Estimated by a model fitted to DFT

With ML-predicted r2SCAN+rVV10, we obtain for Cm AlGa3N4(010) [wurtzite (11-20)] on Cmc21 Zn2PN3(100) a work of separation (WoS) of 3.81 J/m².
Calculations on Im-3m Li(110) on P-3m1 TiSe2(0001) with ML-predicted r2SCAN+rVV10 yield a work of separation (WoS) of 1.88 J/m².
With ML-predicted r2SCAN+rVV10, we obtain for Fm-3m LaS(100) on Fm-3m ZrC(100) a work of separation (WoS) of 1.21 J/m².
With ML-predicted r2SCAN+rVV10, we obtain for P-6m2 InSe(0001) on P63mc InN(0001)A a work of separation (WoS) of 0.69 J/m².
With ML-predicted r2SCAN+rVV10, we obtain for Fm-3m Cu(111) on Fm-3m PbSe(110) (remark: this method failed a lab check: work of separation) a work of separation (WoS) of 1.28 J/m².
With ML-predicted r2SCAN+rVV10, we obtain for Fdd2 Y3Ge5(001) on Pm-3m BaSnO3(100) (remark: this method failed a lab check: work of separation) a work of separation (WoS) of 1.57 J/m².
With ML-predicted r2SCAN+rVV10, we obtain for C2/m Sr2Ru3O10(100) on I-42d CuInS2(103) (remark: this method failed a lab check: work of separation) a work of separation (WoS) of 0.74 J/m².
With ML-predicted r2SCAN+rVV10, we obtain for I41md TaAs(001) on Ibam Ti6Ge5(110) a work of separation (WoS) of 3.56 J/m².
Calculations on I4/mmm TaNi2(110) on P63/mmc Co(0001) with ML-predicted r2SCAN+rVV10 yield a work of separation (WoS) of 4.58 J/m².
Calculations on a film of RuAl(110) on Ta3N5(011) with ML-predicted r2SCAN+rVV10 (remark: this method failed its lab check) yield an interfacial cleavage energy of 2.04 J/m².
Calculations on I-42d AgAlS2(110) on Fm-3m CdF2(111) with ML-predicted r2SCAN+rVV10 yield a work of separation (WoS) of 0.97 J/m².
With ML-predicted r2SCAN+rVV10, we obtain for C2/m Pt3Si(10-1) on P-3m1 SnS2(0001) (remark: this method failed a lab check: work of separation) a work of separation (WoS) of 0.63 J/m².
With ML-predicted r2SCAN+rVV10, we obtain for a film of TiAl(101) on BaO(001) (remark: this method failed a lab check: a work of adhesion's change between two substrates) an interfacial cleavage energy of 1.12 J/m².
Calculations on P6/mmm SrAg5(0001) on P-6m2 WC(10-10) with ML-predicted r2SCAN+rVV10 yield a work of separation (WoS) of 2.61 J/m².
Calculations on Fm-3m Al(110) on Pnma SrTa2O6(100) with ML-predicted r2SCAN+rVV10 (remark: this method failed a lab check: work of separation) yield a work of separation (WoS) of 1.37 J/m².
With ML-predicted r2SCAN+rVV10, we obtain for Pm-3m MgAg(111) on P-4m2 Si3Ge(110) [diamond structure (100)] (remark: this method failed a lab check: work of separation) a work of separation (WoS) of 1.99 J/m².
With ML-predicted r2SCAN+rVV10, we obtain for P63/mmc VP(10-10) on Fd-3m ScNi2(100) a work of separation (WoS) of 3.31 J/m².
With ML-predicted r2SCAN+rVV10, we obtain for Fm-3m ThN(111) on P63/mmc CaIn2P2(0001) (remark: this method failed a lab check: work of separation) a work of separation (WoS) of 2.02 J/m².
With ML-predicted r2SCAN+rVV10, we obtain for Im-3m V(110) on P-3m1 Ta2C(0001) a work of separation (WoS) of 5.6 J/m².
With ML-predicted r2SCAN+rVV10, we obtain for Fm-3m LaS(100) on Fm-3m NaBr(100) (remark: this method failed a lab check: work of separation) a work of separation (WoS) of 0.84 J/m².
Calculations on Fm-3m CoSi2(111) on P63/mmc Zr2InN(10-10) with ML-predicted r2SCAN+rVV10 yield a work of separation (WoS) of 2.15 J/m².
Calculations on P63/mcm Y5Ge3(10-10) on Fm-3m GeTe(100) with ML-predicted r2SCAN+rVV10 (remark: this method failed a lab check: work of separation) yield a work of separation (WoS) of 2.24 J/m².
Calculations on I41/amd Sn(101) on Pnnm PtO2(010) with ML-predicted r2SCAN+rVV10 (remark: this method failed a lab check: work of separation) yield a work of separation (WoS) of 2.89 J/m².
With ML-predicted r2SCAN+rVV10, we obtain for a film of CuAu(101) on BaO-terminated BaTiO3(001) (remark: this method failed a lab check: a work of adhesion's change between two substrates) an interfacial cleavage energy of 0.74 J/m².
Calculations on P63/mmc MoTe2(0001) on R-3m B6As(0001) with ML-predicted r2SCAN+rVV10 yield a work of separation (WoS) of 0.88 J/m².
Calculations on Pm-3m Ni3Si(100) on Cmcm TiSi2(001) with ML-predicted r2SCAN+rVV10 yield a work of separation (WoS) of 4.66 J/m².
Calculations on P63/mmc Cr2AlC(0001) on I-42d AgAlTe2(101) with ML-predicted r2SCAN+rVV10 (remark: this method failed a lab check: work of separation) yield a work of separation (WoS) of 2.34 J/m².
Calculations on a film of Sr(111) on ThO2(110) with ML-predicted r2SCAN+rVV10 (remark: this method failed a lab check: a work of adhesion's change between two substrates) yield an interfacial cleavage energy of 0.9 J/m².
With ML-predicted r2SCAN+rVV10, we obtain for a film of Ta(110) on quartz-type SiO2(0001) (remark: this method failed a lab check: a work of adhesion's change between two substrates) an interfacial cleavage energy of 0.24 J/m².
With ML-predicted r2SCAN+rVV10, we obtain for P-3m1 CaMg2Bi2(0001) on Cmcm TlI(010) a work of separation (WoS) of 0.41 J/m².
Calculations on F-43m ZnSe(111)B on Fm-3m Li2Te(111) with ML-predicted r2SCAN+rVV10 yield a work of separation (WoS) of 0.82 J/m².
With ML-predicted r2SCAN+rVV10, we obtain for Cmc21 Cs2Se3(010) on P4/nmm LaCuOS(001) a work of separation (WoS) of 0.94 J/m².